Properties predicted by machine learning for possibly hypothetical materials:

When Cs2NaVO4 (space group Cmc21) is calculated with ML-r²SCAN, the static k value is 7.6.